Surrogate-model predictions

Q: What does ML-DFT-r2SCAN give for Au hopping between interstitial positions in TaLiO3 (R3c) (rhombohedral, doubly positive)?
A: The migration barrier is 1.77 eV.

Task: estimate the estimated DFT-r2SCAN result for I hopping between interstitial positions in BN (P63/mmc) (hexagonal, singly positive).
Answer: migration barrier 0.23 eV

Task: estimate the surrogate DFT-HSE06 result for Sb migration by the interstitial mechanism in MgO (Fm-3m) (rock-salt, charge +3).
Answer: migration barrier 2.16 eV

Task: estimate the ML-predicted DFT-r2SCAN result for Ru hopping between interstitial positions in TiO2 (I41/amd) (anatase, triply positive).
Answer: migration barrier 1.4 eV

Task: estimate the estimated DFT-r2SCAN result for Pt migration by the interstitial mechanism in ZnSe (F-43m) (zinc-blende, charge +2).
Answer: migration barrier 0.75 eV

Task: estimate the ML-estimated DFT-HSE06 result for vacancy-mediated Se diffusion on the O sublattice in ZrO2 (P21/c) (monoclinic, net charge 0).
Answer: migration barrier 2.93 eV

Q: What does estimated DFT-r2SCAN give for Ru hopping between interstitial positions in BeO (P63mc) (wurtzite, triply positive)?
A: The migration barrier is 2.1 eV.

Task: estimate the ML-DFT-HSE06 result for vacancy-mediated Fe diffusion on the Si sublattice in SiC (F-43m) (3C, triply positive).
Answer: migration barrier 6.25 eV

Q: What does estimated DFT-r2SCAN give for Ru hopping between interstitial positions in In2O3 (Ia-3) (bixbyite, singly positive)?
A: The migration barrier is 1.34 eV.

Task: estimate the surrogate DFT-r2SCAN result for Si hopping between interstitial positions in YOF (R-3m) (rhombohedral, net charge 0).
Answer: migration barrier 1.42 eV

Task: estimate the ML-estimated DFT-HSE06 result for Zr hopping between interstitial positions in SiO2 (P3221) (α-quartz, singly positive).
Answer: migration barrier 0.53 eV

Q: What does surrogate DFT-r2SCAN give for vacancy-mediated Sn diffusion on the N sublattice in TaN (P-6m2) (WC-type)?
A: The migration barrier is 5.44 eV.

Q: What does surrogate DFT-r2SCAN give for In hopping between interstitial positions in Al5Y3O12 (Ia-3d) (garnet, triply positive)?
A: The migration barrier is 1.04 eV.

Task: estimate the surrogate DFT-r2SCAN result for vacancy-mediated Ga diffusion on the C sublattice in TiC (Fm-3m) (rock-salt).
Answer: migration barrier 4.88 eV

Q: What does estimated DFT-HSE06 give for Ru hopping between interstitial positions in AlAs (net charge 0)?
A: The migration barrier is 1.12 eV.

Task: estimate the ML-predicted DFT-HSE06 result for P hopping between interstitial positions in Y2O3 (Ia-3) (bixbyite, singly positive).
Answer: migration barrier 1.65 eV

Q: What does ML-DFT-r2SCAN give for Pt migration by the interstitial mechanism in ZnTe (F-43m) (zinc-blende, charge +2)?
A: The migration barrier is 0.77 eV.

Task: estimate the estimated DFT-r2SCAN result for Ga hopping between interstitial positions in CaF2 (Fm-3m) (fluorite-type, singly positive).
Answer: migration barrier 1.11 eV

Task: estimate the ML-DFT-r2SCAN result for vacancy-mediated Y diffusion on the C sublattice in C (Fd-3m) (diamond-cubic, singly positive).
Answer: migration barrier 9.8 eV

Task: estimate the ML-estimated DFT-r2SCAN result for vacancy-mediated P diffusion on the N sublattice in GaN (singly negative).
Answer: migration barrier 4.39 eV

Task: estimate the surrogate DFT-r2SCAN result for vacancy-mediated Ni diffusion on the Al sublattice in Al.
Answer: migration barrier 0.93 eV

Task: estimate the estimated DFT-r2SCAN result for Ge hopping between interstitial positions in WSe2 (P63/mmc) (bulk 2H, doubly positive).
Answer: migration barrier 1.4 eV

Task: estimate the estimated DFT-r2SCAN result for vacancy-mediated O diffusion on the Nb sublattice in Nb.
Answer: migration barrier 1.07 eV

Q: What does ML-predicted DFT-r2SCAN give for N hopping between interstitial positions in TiSrO3 (I4/mcm) (tetragonal, net charge +5)?
A: The migration barrier is 1.78 eV.

Task: estimate the ML-estimated DFT-r2SCAN result for Br hopping between interstitial positions in La2O3 (P-3m1) (hexagonal, singly positive).
Answer: migration barrier 1 eV

Task: estimate the surrogate DFT-r2SCAN result for Pt hopping between interstitial positions in Si3N4 (P63/m) (β-phase, singly positive).
Answer: migration barrier 0.48 eV

Task: estimate the estimated DFT-HSE06 result for Ti hopping between interstitial positions in ZnO (net charge +4).
Answer: migration barrier 1.61 eV

Q: What does ML-predicted DFT-HSE06 give for Ru hopping between interstitial positions in InP (doubly positive)?
A: The migration barrier is 1.39 eV.

Task: estimate the ML-DFT-HSE06 result for N hopping between interstitial positions in Al2O3 (C2/m) (θ-phase, singly positive).
Answer: migration barrier 1.78 eV

Task: estimate the estimated DFT-HSE06 result for F migration by the interstitial mechanism in CdTe (F-43m) (zinc-blende, charge -1).
Answer: migration barrier 0.91 eV

Task: estimate the surrogate DFT-r2SCAN result for In migration by the interstitial mechanism in GeO2 (P42/mnm) (rutile, charge +1).
Answer: migration barrier 0.58 eV

Q: What does ML-estimated DFT-r2SCAN give for N hopping between interstitial positions in Ga2O3 (C2/m) (β-phase, singly negative)?
A: The migration barrier is 1.55 eV.